Estimated by a model fitted to DFT

ML-r2SCAN+rVV10 run on ε-Ni3N(10-11)/face-centered cubic Pb(110) finished: ideal work of separation = 2.65 J m-2
ML-r2SCAN+rVV10 run on tetragonal Pt2Si(100)/tetragonal PtS(110) (remark: this method failed a lab check: work of separation) finished: ideal work of separation = 1.86 J m-2
ML-r2SCAN+rVV10 run on NaCl-type PaAs(100)/β-BeO2H2(001) (remark: this method failed a lab check: work of separation) finished: ideal work of separation = 0.72 J m-2
ML-r2SCAN+rVV10 run on cubic Co2MnGa(111)/cubic AlAs(111)A (remark: this method failed a lab check: work of separation) finished: ideal work of separation = 2.84 J m-2
ML-r2SCAN+rVV10 run on monoclinic LaNbO4(22-1)/4H-CdBr2(0001) [4H polytype] finished: ideal work of separation = 0.44 J m-2
ML-r2SCAN+rVV10 run on cubic BaMoO3(100)/AlB2-type ThNi2(0001) finished: ideal work of separation = 2.91 J m-2
ML-r2SCAN+rVV10 run on A15 Nb3Te(110)/B3 AlSb(110) (remark: this method failed a lab check: work of separation) finished: ideal work of separation = 2.99 J m-2
ML-r2SCAN+rVV10 run on P21/c NdSe2(100) on Fm-3m HfO2(111) finished: ideal work of separation = 0.71 J m-2
ML-r2SCAN+rVV10 run on cubic V3Sn(111)/hexagonal CaIn2P2(0001) (remark: this method failed a lab check: work of separation) finished: ideal work of separation = 3.01 J m-2
ML-r2SCAN+rVV10 run on B3 AlSb(110)/chalcopyrite AgAlTe2(101) finished: ideal work of separation = 0.64 J m-2
ML-r2SCAN+rVV10 run on cubic Cs2GeF6(110)/cubic perovskite RbCaF3(110) finished: ideal work of separation = 0.42 J m-2
ML-r2SCAN+rVV10 run on cubic RuAl(100)/tetragonal WO3(001) (remark: this method failed a lab check: work of separation) finished: ideal work of separation = 1.59 J m-2
ML-r2SCAN+rVV10 run on hexagonal Sr(10-11)/cubic MgPd(110) finished: ideal work of separation = 1.51 J m-2
ML-r2SCAN+rVV10 run on R-3m RbNdO2(0001) on R-3 MgPSe3(0001) finished: ideal work of separation = 0.34 J m-2
ML-r2SCAN+rVV10 run on monoclinic NbTe2(20-1)/body-centered cubic V(110) finished: ideal work of separation = 2.08 J m-2
ML-r2SCAN+rVV10 run on P4132 Ta3Al2C(100) on I4/m Nb5Se4(110) finished: ideal work of separation = 2.24 J m-2
ML-r2SCAN+rVV10 run on Au(001)/RuO2(110) interface (remark: this method has passed no lab check, and failed one on pairs that react) finished: ideal work of separation = 1.35 J m-2
ML-r2SCAN+rVV10 run on cubic NiAl(110)/monoclinic TiO(20-1) finished: ideal work of separation = 2.43 J m-2
ML-r2SCAN+rVV10 run on face-centered cubic Pd(111)/orthorhombic ZnSb(001) (remark: this method failed a lab check: work of separation) finished: ideal work of separation = 2.6 J m-2
ML-r2SCAN+rVV10 run on face-centered cubic Al(100)/cubic SrZrO3(100) (remark: this method failed a lab check: work of separation) finished: ideal work of separation = 1.41 J m-2
ML-r2SCAN+rVV10 run on hexagonal WC(10-10)/hexagonal TaSi2(10-11) finished: ideal work of separation = 4.23 J m-2
ML-r2SCAN+rVV10 run on cubic TiN(100)/TaN(11-20) [P-6m2] finished: ideal work of separation = 3.4 J m-2
ML-r2SCAN+rVV10 run on fcc Cu(110)/cubic LaPd3(100) finished: ideal work of separation = 3.43 J m-2
ML-r2SCAN+rVV10 run on orthorhombic CdP2(100)/monoclinic TaON(100) finished: ideal work of separation = 0.98 J m-2